Ba<sub>2</sub>MnNbO<sub>6</sub> [I4/mmm] was studied in ML-hybrid DFT (HSE06), where its electronic part of the relative permittivity (ε<sub>el</sub>) equals 4.93.
Ba<sub>2</sub>PF [Fd-3m] was studied in ML-DFT (r2SCAN), where its electronic part of the relative permittivity (ε<sub>el</sub>) equals 5.51.